Machine-learning estimates, not calculations

- polar orthorhombic HfO2, Fe_i-Li_i complex: ML-predicted HSE06 energy lowering upon pairing, Fe_i(-2) + Li_i(+1) → Fe_i–Li_i(-1) 0.8 eV